Crystal, Space group, Method, Remark, Result
Fm-3m PtSn2(110) on Fm-3m TaN(100), -, ML-r2SCAN+rVV10, this method failed a lab check, W_sep 1.47 J/m^2
F7NbRb2, P1, ML-r²SCAN, -, effective mass of a hole (m*h) 38 m0
Mn3O8Ru, P1, ML-r2SCAN+U, -, shear modulus μ 79 GPa
Cu2HgS4Ti(0 0 1) surface, P-42m, ML-r²SCAN, -, surface formation energy 0.35 J/m^2